Estimates from a network trained on simulations for materials that may not exist (not calculations)

intermetallic ZnGaBi2 [Fm-3m] was studied in ML-r2SCAN+rVV10, where its reflectance dip wavelength equals 564 nm. Within ML-r2SCAN, Ca3V4Ga2Si2Rh [Pmma] is found to have a reflectance dip wavelength of 511 nm.